Learned estimates of DFT results for materials that may not exist (not first-principles results)

[ML-r2SCAN+D3] non-crystalline GeAsSeS (atomic ratio Ge:As:Se:S = 13:7:9:71) (remark: a learned potential made the glass): estimated E_g (without band tails) = 2.27 eV
[ML-r2SCAN+rVV10] non-crystalline AgGeAsS (atomic ratio Ag:Ge:As:S = 5:67:9:19) (remark: a learned potential made the glass): E-modulus = 63 GPa
[ML-r²SCAN] Co2B in contact with β-Ga2O3(100): interface energy per unit area = 2.53 J m-2
[ML-r2SCAN with HSE06's shift] amorphous Sn38Se62 (remark: a learned potential made the glass; this method failed a lab check): estimated Tauc gap = 0.94 eV
[ML-r²SCAN] Cr (elemental chromium) (Im-3m), isolated S impurity: enthalpy of solution from the pure element = 1.29 eV
[ML-r²SCAN] NiTi11O24 (Immm): ε_s = 157
[ML-r2SCAN+rVV10 with HSE06 band edges] CuPd(110)/baddeleyite-structured HfO2(111) interface: electron barrier height = 2.16 eV
[ML-r²SCAN] Li18HfZrAg4 (P3m1): plasma frequency = 2.91 eV
[ML-HSE06] amorphous Si67Ta27Sr6 oxide (remark: a learned potential made the glass): estimated E_g (with band tails) = 5.12 eV
[ML-r²SCAN] Mo (molybdenum), isolated Te impurity: enthalpy of solution from the pure element = 1.59 eV
[ML-r2SCAN and r2SCAN+rVV10] Ba2CaS3 (P-3m1): ε_s = 12.5
[ML-r²SCAN] Zr3Zn8Pd4Rh3 (I41/acd): estimated band gap = 0.00 eV
[ML-r2SCAN with HSE06 band edges] Sn4As3 on GaN(10-10) (remark: this method failed a lab check): electron barrier height = 0.92 eV
[ML-r²SCAN] PtCoO2 in contact with Si(111): interface energy per unit area = -5.04 J m-2
[ML-r2SCAN+rVV10] Rb2Ca2VS6 (Pmmn): formation energy from the elements = -1.59 eV/atom
[ML-r2SCAN+rVV10] K3CeBi2S6 (C2/m): conduction-band effective mass = 1.15 mₑ